# Estimates from a network trained on simulations for possibly hypothetical materials (not first-principles results)

[ML-r²SCAN] crystalline IrCd on amorphous Al2O3 (remark: a learned potential made the glass; this method failed a lab check): Φm,eff = 4.6 eV
[an ML model of a dielectric-dependent hybrid + spin-orbit coupling] junction between KTa0.25Sb0.75O3 and LaAl0.75Sc0.25O3 on KTa0.25Sb0.75O3(001) (remark: this method failed a lab check): Ev(KTa0.25Sb0.75O3) - Ev(LaAl0.75Sc0.25O3) = -0.6 eV